Estimated by a model fitted to DFT

compound	theory	remark	work of separation [J/m²]
Ga(010) on top of Li2SiO3(100)	ML-estimated r²SCAN+rVV10	this method failed a lab check: a work of adhesion's change between two substrates	0.28
LiGa(111)/Er2O2Se(0001)	ML-estimated r²SCAN+rVV10	this method failed a lab check: work of separation	0.84